ML-HSE06 hybrid DFT gives a niobium antisite on the strontium site in monoclinic Nb4O23Sr13 (C2) (remark: further charges may be stable) a (-1/0) level relative to the valence band maximum of 4.24 eV. ML-r2SCAN+U and HSE06 gives rhombohedral Ge3MgO14V2W2 (R3) a static dielectric constant ε0 of 17.3.